Learned estimates of DFT results for known or invented materials:

With ML-r2SCAN and r2SCAN+rVV10, we obtain for PdZrF8 (P21) an electronic permittivity of 3.1.